Estimates, from a fitted model

# ML-estimated melting temperature [K]; ML-estimated Debye temperature [K]; ML-estimated average volume per atom [Å³/atom]; ML-estimated formation energy [eV/atom]
Dy2Zr2O7, 2547, 517, 13.1, -3.83
Eu5Tl2, 1123, 135, 37, -0.43
InGa, 345, 159, 23, -0.03
Cd3AsI9, 616, 116, 38, -0.47
YbCo, 1186, 200, 18.9, -0.17
LaCl3O12, 535, 290, 13.7, -0.70
cubic ZrSn (Fm-3m), 1972, 282, 23, -0.69
Sr2Tl, 1058, 145, 39, -0.39
RbFeBiTeI4, 728, 108, 40, -0.65
Ge3Sb4S12, 821, 211, 25, -0.35
KLi3GdF7, 1024, 405, 12.2, -3.58
Cd0.78Sr0.22F2, 1305, 321, 13.6, -2.82
I4/mcm Ho2Pt, 1787, 187, 24, -0.98
orthorhombic La2Pt3Si5 (Ibam), 1915, 339, 17.9, -0.99
NiLiSi, 1214, 435, 12.8, -0.45
Cs0.9Rb0.1Tl0.84Cl3, 664, 131, 33, -1.53
PrHoSe3, 1826, 232, 26, -2.14
Tb2Se3, 1941, 239, 25, -2.11
Ca(GaGe)2, 1027, 319, 22, -0.39
Ge2Se3, 790, 171, 26, -0.34
GeO3Zn, 1595, 491, 10.1, -1.94
EuCd2, 1002, 170, 28, -0.37
H5GeN3, 644, 441, 9.5, -0.22
TeI2, 544, 113, 40, -0.09
CaSi3O7, 1666, 683, 11.2, -3.24
Sn2Ge, 658, 241, 30, 0.01
RbAl13, 952, 399, 19.6, -0.03
RhCo3, 1661, 426, 11.9, -0.02
Ag3Zn2, 911, 220, 16.0, -0.07
BaCl2O2, 738, 203, 21, -1.50
La2Pd, 1081, 160, 29, -0.58
orthorhombic Te3Ba2O8 (Cmcm), 1208, 226, 18.3, -1.94